Approximate values from a learned model for possibly hypothetical materials (not first-principles results):

Compound, Symmetry, System, Theory, Remark, Result
C13H10ClN3OS, P-1, "magnesium substituting for carbon (Mg_C), under the most favorable growth conditions for the defect", ML-r2SCAN with HSE06 band edges, further charges may be stable, midgap formation energy 3.07 eV
BiK3O, Cm, manganese interstitial (Mn_i), "an ML model of the study of a defect (r2SCAN+rVV10, against HSE06's band edges)", further charges may be stable, defect formation energy at mid-gap under the most favorable growth conditions 2.55 eV
Al2Ge2MoO10, C2, iron interstitial (Fe_i), "an ML model of the study of a defect (r2SCAN, against HSE06's band edges)", further charges may be stable, defect formation energy at mid-gap under the most favorable growth conditions 0.03 eV
Al2BeO4, Fd-3m, fluorine interstitial (F_i), "an ML model of the study of a defect (r2SCAN, against HSE06's band edges)", further charges may be stable, defect formation energy at mid-gap under the most favorable growth conditions 4.46 eV